These calculated values have been blurred a little, so none is exact.

Density functional theory with approximate r²SCAN with HSE06 band edges puts the hole barrier for Rh2Sn on InGaP2(001) (remark: this method failed its lab check) at 1.11 eV.
Result for the Mo host with F solute at T = 600 K, approximate r2SCAN level, free energy of segregation to grain boundaries: about -3.39 eV.
For an yttrium dicarbide/germanium(111) stack (remark: this method failed its lab check), the hole barrier at the approximate r²SCAN with HSE06 band edges level of theory is 0.12 eV.
For the partition energy (inside In0.5Ga0.5As less inside InP) of Zn substituting for Ga or In at the In₀.₅Ga₀.₅As/InP(001) interface (2D concentration of 1.43×10¹⁴ atoms per cm²), approximate r2SCAN yields -0.17 eV.
Here the segregation energy (from the interior of Ge) for In in place of Ge or Si at the interface of Ge on Si(110) (1.59×10¹⁴ per cm²) is given by approximate r2SCAN as about 0.03 eV.
[approximate r²SCAN+rVV10 with HSE06 band edges] The hole barrier from the lower sheet into the upper for WSSe/molybdenum trioxide bilayer (remark: unreliable, as it has next to no gap; this method failed a lab check: barrier for holes) is about -2.6 eV.
The approximate HSE06 number for the transition level below conduction band (+4/+2) of Mg_Hf-C_O in monoclinic hafnia (remark: the host may rearrange around C_O–Mg_Hf(+4); C_O–Mg_Hf(+4) may not be converged) is about 3.29 eV.
